Estimated by a model fitted to DFT

[surrogate DFT-HSE06] diamond cubic Si (space group Fd-3m), Ag on Si's site next to Zn on Si's site: binding energy of the complex (p-type limit, E_F = E_v, isolated defects minus complex) = 1.72 eV
[surrogate DFT-HSE06] wurtzite OZn (space group P63mc), Li_Zn–Te_O: binding energy of the complex (p-type limit, E_F = E_v, isolated defects minus complex) = 3.29 eV
[ML-DFT-HSE06] MgO (space group Fm-3m), Te on O's site next to a vacancy of Mg: binding energy of the complex (n-type limit, E_F = E_c, isolated defects minus complex) = 1.43 eV
[ML-DFT-HSE06] diamond-cubic Ge (space group Fd-3m), Au on Ge's site next to N on Ge's site: binding energy of the complex (neutral pair from neutral constituents, isolated defects minus complex) = 1.42 eV
[ML-predicted DFT-HSE06] 2H-WS2 (space group P63/mmc), Zn on W's site next to a vacancy of S: binding energy of the complex (E_F = E_v + E_g/2, isolated defects minus complex) = 0.89 eV
[ML-estimated DFT-HSE06] cubic Sc2O3 (space group Ia-3), aluminum at the scandium position adjacent to sodium at the scandium position: binding energy of the complex (Al_Sc⁰ + Na_Sc²⁻ -> (Al_Sc-Na_Sc)²⁻, isolated defects minus complex) = 0.27 eV
[estimated DFT-HSE06] hexagonal La2O3 (space group P-3m1), Zn on La's site next to interstitial Mn: binding energy of the complex (Zn_La⁻ + Mn_i⁺ -> (Zn_La-Mn_i)⁰, isolated defects minus complex) = 1.18 eV
[ML-predicted DFT-HSE06] low quartz (O2Si), P_O–V_Si: binding energy of the complex (p-type limit, E_F = E_v, isolated defects minus complex) = 11.7 eV
[surrogate DFT-HSE06] α-GaN, N_i–O_i: binding energy of the complex (N_i²⁺ + O_i⁺ -> (N_i-O_i)³⁺, isolated defects minus complex) = 1.38 eV
[surrogate DFT-HSE06] CuAu-I ordered InGaAs2 (space group P-4m2), C on As's site next to interstitial Ni, an ordered alloy: binding energy of the complex (C_As⁻ + Ni_i²⁺ -> (C_As-Ni_i)⁺, isolated defects minus complex) = 0.8 eV
[estimated DFT-HSE06] HfO2 (space group Pca21), C_O–Na_Hf: binding energy of the complex (n-type limit, E_F = E_c, isolated defects minus complex) = -1.45 eV
[surrogate DFT-HSE06] HfO4Zr (space group Pc), In_Hf–K_i, long-range-ordered alloy: binding energy of the complex (In_Hf⁰ + K_i⁺ -> (In_Hf-K_i)⁺, isolated defects minus complex) = 0.24 eV
[estimated DFT-HSE06] alpha-CaF2, Ge_Ca–Hf_Ca: binding energy of the complex (Ge_Ca²⁻ + Hf_Ca⁰ -> (Ge_Ca-Hf_Ca)²⁻, isolated defects minus complex) = 1.32 eV
[surrogate DFT-HSE06] sapphire (Al2O3), N_O–Re_Al: binding energy of the complex (E_F = E_v + E_g/2, isolated defects minus complex) = 1.33 eV
[surrogate DFT-HSE06] tetragonal O3SrTi (space group I4/mcm), H_i–K_i: binding energy of the complex (Fermi level at the host's own trapped hole's level, isolated defects minus complex) = -0.05 eV
[estimated DFT-HSE06] zinc-blende SZn, Lu_Zn–Nb_Zn: binding energy of the complex (Lu_Zn⁺ + Nb_Zn⁻ -> (Lu_Zn-Nb_Zn)⁰, isolated defects minus complex) = 0.68 eV